Co1 Ga1 Ru4 [P4/mmm, tetragonal] by ML-r2SCAN meta-GGA -> bulk modulus B0 254 GPa
6H-SiC(000-1) contacted by Fe by ML-r2SCAN meta-GGA -> areal energy density of the interface 4.30 J m⁻²
Ge1 Ho3 Pr1 S7 Se1 [I4/mmm, tetragonal] by ML-r2SCAN meta-GGA -> formation energy from the elements -1.91 eV per atom
Ca3 Ge2 Mn1 O12 [P-1, triclinic] by ML-r2SCAN meta-GGA -> CBM effective mass 12.1 mₑ
Si1 Y3 [Pnma, orthorhombic] by ML-r2SCAN meta-GGA -> ωp 1.20 eV
ThO2(111) (fluorite type)–Au(111) interface by ML-r2SCAN+rVV10 (remark: this method failed a lab check) -> work of separation W_sep 0.76 J m⁻²
Rb2 S3 Sn2 [I2_13, cubic] by ML-r2SCAN+rVV10 -> formation energy from the elements -0.92 eV per atom
Ca3Si8P14 [P21/c], Ru on P's site, in the growth that favours it most by ML-r2SCAN with HSE06 band edges (remark: further charges may be stable) -> defect formation enthalpy with the Fermi energy at midgap 2.84 eV
Ca2 Ga1 Sb1 Se5 [Cmc2_1, orthorhombic], T = 300 K by ML-r2SCAN+rVV10 -> lattice contribution to thermal conductivity in the isotopically pure limit 1.02 W/m-K
Ba1 Ge1 Te3(11-2) [C2/m, monoclinic] by ML-r2SCAN meta-GGA -> surface formation energy 0.22 J m⁻²
largely disordered La/amorphous ZrO2, with 2 interfacial O atoms per nm² by ML-r2SCAN meta-GGA (remark: a learned potential made the glass) -> work of separation W_sep without relaxation 4.53 J m⁻²
Au1 Bi1 Y1 [Cmc2_1, orthorhombic] by ML-r2SCAN meta-GGA -> formation energy from the elements -0.76 eV per atom
Ga1 P1 [P6_3mc, hexagonal], native P interstitial by ML-HSE06 hybrid DFT (remark: further charges may be stable) -> (+/0) donor level above the valence band 0.76 eV
Al1 As2 In6 Sb5 [I-4m2, tetragonal], Al–In exchange defect, charge: 0 by ML-r2SCAN+rVV10 -> formation energy of a close antisite pair -0.08 eV
a-Nb0.37B0.28Al0.22Ti0.13O1.94 by ML-r2SCAN+rVV10 (remark: a learned potential made the glass) -> gravimetric density 3.54 g/cm^3
ordered In0.4Al0.6N(20-1) [C2, monoclinic], from the bulk band edges by ML-r2SCAN meta-GGA -> E_vac − E_VBM 5.71 eV